The following values are all machine-learning estimates of the named functional's results, rather than calculations or measurements. Some random noise has been added.

The binding energy (isolated defects minus complex) for neutral defects for the Nb-C pair ($\mathrm{Nb_{Ge}}$–$\mathrm{C_{i}}$) in Ge, according to estimated HSE, is 2.57 eV.
Estimated relaxed film-substrate work of separation for Cu(001) bonded to ζ-Fe2N-type V2C(111) with 5.6 atoms/nm² of boron in between (remark: not checked against measurements) (estimated r²SCAN): 3.36 J/m².
Based on estimated HSE, the incremental binding energy (separate cluster and interstitial minus the combined complex, all neutral) for the Na_i defect bound to a vacancy whose nearest neighbours include four Si in α-germanium is estimated at 0.5 eV.
Evaluating the interface segregation energy (lowest-energy interface site minus semiconductor bulk site) for a substitutional magnesium atom located at the SiGe(100)/Mo2C boundary (remark: an idealized interface) with estimated r²SCAN gives about -2.3 eV.
Within the estimated r2SCAN+rVV10 approximation, the impurity-modified work of separation for the Sn(100)/Si-terminated 312 MAX-type Ti3SiC2(0001) junction incorporating 8.2e14 atoms/cm² of boron (remark: this method has passed no lab check, and failed one on pairs that react) takes the value 1.4 J/m².
Density functional theory with estimated r²SCAN puts the energy of segregation (dopant at the optimal interface site minus dopant in the semiconductor) for the Mg_Si substitutional defect placed at the YGe (CrB type)-on-Si(100) interface (remark: an idealized interface) at -2.2 eV.
